Output of a DFT surrogate for materials that may not exist (not calculations).

Calculations on SiSnGe₂Pt₃ in P6₃/mmc with ML-GGA-PBEsol yield a ρ(300 K) of 19.4 micro-ohm cm. Calculations on ZrSc₂N₃ in Immm with ML-r²SCAN yield a ρ(300 K) of 11.3 micro-ohm cm. Calculations on Co₂La₃Ge₇ in Cmmm with ML-GGA-PBEsol yield a ρ(300 K) of 54 micro-ohm cm. Calculations on ZnRh₅Zr₂B₂ in P4/mbm with ML-r²SCAN yield a ρ(300 K) of 39.5 micro-ohm cm. With ML-r²SCAN, we obtain for Nb₃Hf₅C₇F₂ in P4/mmm a ρ(300 K) of 42.4 micro-ohm cm. Calculations on CuNi₃ in Pmmm with ML-GGA-PBEsol yield a ρ(300 K) of 2.60 micro-ohm cm. Calculations on CuPt₃Pd₄ in C2/m with ML-r²SCAN yield a ρ(300 K) of 20.2 micro-ohm cm. With ML-r²SCAN, we obtain for Ca2CuIn3 in P3m1 a ρ(300 K) of 25.1 micro-ohm cm. With ML-r²SCAN, we obtain for HgAl₆Hf₃ in P3₂ a ρ(300 K) of 27.5 micro-ohm cm. Calculations on Rh₂ScBaSi₂ in I4̄ with ML-r²SCAN yield a ρ(300 K) of 58 micro-ohm cm. Calculations on Ag₂CuCoY₈ in Pmm2 with ML-r²SCAN yield a ρ(300 K) of 158 micro-ohm cm. Calculations on W₃Nb in Fm3̄m with ML-PBEsol + spin-orbit coupling yield a ρ(300 K) of 4.7 micro-ohm cm.